Machine-learning estimates for materials that may not exist (not simulated directly):

With an ML model of the study of adsorption in HSE06+D4 (starting from r2SCAN+rVV10's structures), we obtain for the (110) surface of Ce5Mg2Zn3Cu5P10 (Pm) an adsorption energy of CO by HSE06+D4 of -1.07 eV.
With an ML model of the study of adsorption in HSE06 (starting from r2SCAN's structures), we obtain for orthorhombic LiGeNbO5 (121) (Pnma) an adsorption energy of OH by HSE06 of 1.25 eV.
With ML-r2SCAN, we obtain for orthorhombic Ag2GaBO4 (021) (Cmc21) an adsorption energy of H by r2SCAN of -0.43 eV.
With ML-r2SCAN, we obtain for the (010) surface of Lu4Sc2Cu3Sb9 (Fmm2) an adsorption energy of F by r2SCAN of -2.25 eV.
With an ML model of the study of adsorption in HSE06 (starting from r2SCAN's structures), we obtain for the (102) surface of Ti25Al6Ga4Sb5 (I41/amd) an adsorption energy of S by HSE06 of -3.77 eV.
With ML-RPBE, we obtain for tetragonal Nb3Fe4 (100) (I4/mmm) an adsorption energy of OH by RPBE of -1.58 eV.
Calculations on tetragonal Li3SnTe (001) (P4/nmm) with ML-RPBE yield an adsorption energy of OH by RPBE of -0.48 eV.
Calculations on triclinic Al2Tl4Ga3As3P6 (011) (P1) with an ML model of the study of adsorption in HSE06+D4 (starting from r2SCAN+rVV10's structures) yield an adsorption energy of S by HSE06+D4 of -0.66 eV.
With ML-RPBE, we obtain for monoclinic LaInSi2Pd3 (010) (P21/c) an adsorption energy of H by RPBE of -0.24 eV.
With ML-RPBE, we obtain for tetragonal Al2PtRh5B2 (211) (P4/mbm) an adsorption energy of H by RPBE of -0.54 eV.
With an ML model of the study of adsorption in HSE06 (starting from r2SCAN's structures), we obtain for orthorhombic YRuB4 (211) (Pbam) an adsorption energy of CO by HSE06 of -2.17 eV.
Calculations on orthorhombic MoGeSb (001) (Cmcm) with ML-RPBE yield an adsorption energy of CO by RPBE of -1.23 eV.